Compound & Symmetry & Functional & Shear modulus G [GPa] \\
\hline
RhPtSb2 & P-6m2 & ML-r²SCAN & 45.1 \\
Be4Pt2SeS7 & P4mm & ML-r²SCAN & 48.6 \\